ML-r2SCAN meta-GGA predicts that amorphous CaBOx (Ca:B = 53:47) (remark: a learned potential made the glass) has a static relative permittivity of 9.6.